Within ML-r2SCAN+rVV10, Cu5Se3 (Pmmn) is found to have an E_form of -0.10 eV atom⁻¹.
Within ML-r2SCAN, KLaMnUO7 (P21/m) is found to have a direction-averaged phonon thermal conductivity of the isotopically pure crystal at room temperature from the Boltzmann transport equation with r2SCAN of 2.69 W/(m·K).
amorphous Ga0.66In0.21W0.13O1.695 was studied in ML-r2SCAN+rVV10 (remark: a learned potential made the glass), where its ΔE_form equals -2.00 eV atom⁻¹.
Within ML-HSE06, ScK2IO6 (R-3m) is found to have an ε∞ of 3.10.
Within ML-r2SCAN+rVV10, amorphous As26Sb27Te47 (remark: a learned potential made the glass) is found to have a modulus of elasticity of 22.0 GPa.
A missing Br atom (VBr) in SnBr4 (I4/mmm) was studied in ML-HSE06 (remark: further charges may be stable), where its trap level Et − Ev (1+/0) equals 1.84 eV.
Fm-3m ScS(100) on P4/nmm PrOBr(001) was studied in ML-r2SCAN+rVV10 (remark: this method failed a lab check), where its W_sep equals 0.33 J/m2.
a Ni(111) contact to 1L WSSe (S side down) was studied in ML-r2SCAN+rVV10, where its unrelaxed W_sep equals 1.26 J/m2.